Estimated by a model fitted to DFT

At the ML-predicted HSE06 level, the S-on-O substitution as a nearest neighbour of Na on the Hf sublattice in monoclinic HfO2 (remark: shallow levels aren't counted) shows an energy of the -1/-3 transition above the valence band top of 2.96 eV.
At the surrogate HSE06 level, the Li_Ti substitutional defect and Sc substituting for Ti side by side in tetragonal SrTiO3 (remark: shallow levels aren't counted) shows an energy of the -2/-4 transition above the valence band top of 1.19 eV.
At the surrogate HSE06 level, Nb on Zr's site next to P on Zr's site in monoclinic ZrO2 (space group P21/c) (remark: shallow levels aren't counted) shows a ε(-2/-4) referenced to the valence band edge of 5.01 eV.
At the ML-estimated HSE06 level, Cd substituting for Hf immediately neighbouring the N interstitial in HfZrO4 (space group Pc) (an ordered alloy) (remark: shallow levels aren't counted) shows a transition level for +3/+1 relative to the VBM of 1.23 eV.
At the ML-predicted HSE06 level, C on O's site next to N on O's site in α-quartz GeO2 (remark: shallow levels aren't counted) shows an energy of the +2/+1 transition above the valence band top of 1.71 eV.
At the ML-predicted HSE06 level, a complex of a Br_C substitution and P substituting for C in cubic diamond (C) (remark: shallow levels aren't counted) shows a transition level above valence band (+2/+1) of 2.17 eV.
According to ML-estimated HSE06, the Cl_O-O_Hf pair in hafnon (HfSiO4) (remark: shallow levels aren't counted) has a -2/-3 ionization level above the VBM of 4.83 eV.
According to ML-predicted HSE06, B on Sn's site next to La on Sn's site in rutile SnO2 (remark: shallow levels aren't counted) has a location of ε(+2/+1) above the valence band edge of 0.05 eV.
At the estimated HSE06 level, a H atom at an interstitial site beside N replacing a Si atom in SiGe, ordered as zinc blende (the real alloy is random) (remark: shallow levels aren't counted) shows a transition level above valence band (0/-1) of 1.04 eV.
According to surrogate HSE06, the Re_Si-Te_Si complex in beta-SiC (remark: shallow levels aren't counted) has a ε(+4/+3) above the valence band maximum of 0.04 eV.
At the ML-estimated HSE06 level, a Ca_Al substitution next to a Fe atom occupying an Al site in wurtzite AlN (remark: shallow levels aren't counted) shows a ε(0/-1) referenced to the valence band edge of 1.31 eV.
At the ML-HSE06 level, the Be_Si-Fe_i pair in c-Si (remark: shallow levels aren't counted) shows a E(0/-1) − E_VBM of 0.36 eV.
At the ML-HSE06 level, a complex of an extra F atom between lattice sites and interstitial H at nearest-neighbour separation in β-Ga2O3 (remark: shallow levels aren't counted) shows a +1/0 ionization level above the VBM of 0.7 eV.
At the ML-predicted HSE06 level, an extra C atom between lattice sites and Cd on the B sublattice side by side in h-BN (space group P63/mmc) (remark: shallow levels aren't counted) shows a position of the -1/-2 level above the VBM of 4.99 eV.
According to ML-estimated HSE06, a nearest-neighbor pair of a Cr atom at an interstitial site and Sc at a Ga site in wurtzite GaN (space group P63mc) (remark: shallow levels aren't counted) has a transition level above valence band (+3/+2) of 0.56 eV.
At the ML-HSE06 level, a complex of a B atom occupying a W site and Ti at a W site in bulk 2H-WS2 (remark: shallow levels aren't counted) shows a location of ε(-1/-2) above the valence band edge of 0.63 eV.